Surrogate-model predictions

* monoclinic ZrO2 (P21/c), P on Zr's site next to interstitial Mn: ML-hybrid DFT (HSE06) (remark: shallow levels aren't counted) trap level E_t − E_v (+2/+3) 2.36 eV
* zinc-blende ZnS (F-43m), interstitial Co next to interstitial O: surrogate hybrid DFT (HSE06) binding energy of the complex for neutral defects (positive means attraction) 2.01 eV
* MgO, chlorine interstitial migration, charge state -1: surrogate DFT (r2SCAN) migration barrier 1.46 eV
* hexagonal boron nitride, complex of a calcium-on-boron substitution and a zinc-on-boron substitution: estimated hybrid DFT (HSE06) binding energy of the complex for (Ca_B-Zn_B)^{0} formed from Ca_B^{0} + Zn_B^{0} (positive means attraction) 1.53 eV
* ruthenium, vacancy-assisted diffusion of substitutional fluorine on ruthenium sites: ML-estimated DFT (r2SCAN) migration barrier 1.41 eV
* GaN, C_Ga-Ca_Ga: ML-predicted hybrid DFT (HSE06) binding energy of the complex for (C_Ga-Ca_Ga)^{0} formed from C_Ga^{+1} + Ca_Ga^{-1} (positive means attraction) 1.17 eV
* monoclinic Al2O3 (C2/m, monoclinic), migration of the P_Al–Vac_Al pair, θ-phase, charge state -1: ML-predicted DFT (r2SCAN) migration barrier 3.64 eV
* ZnTe, Ga_Te-Vac_Zn: estimated hybrid DFT (HSE06) binding energy of the complex for neutral defects (positive means attraction) 1.16 eV
* beta-Ga2O3 (C2/m), Ag on Ga's site next to Fe on Ga's site: estimated hybrid DFT (HSE06) (remark: shallow levels aren't counted) acceptor ionization energy (−1/0) 1.51 eV
* zinc-blende SiGe (F-43m, cubic), As_Si-S_Si, ordered alloy phase: ML-estimated hybrid DFT (HSE06) (remark: shallow levels aren't counted) trap level E_t − E_v (+2/+3) 0.09 eV
* monoclinic HfO2 (P2_1/c, monoclinic), Te_O-N_i: ML-predicted hybrid DFT (HSE06) (remark: shallow levels aren't counted) trap depth E_c − E_t (+1/+3) 3.82 eV
* hexagonal SiC (P6_3mc, hexagonal), nitrogen interstitial migration, 4H, charge state +1: surrogate DFT (r2SCAN) migration barrier 2.49 eV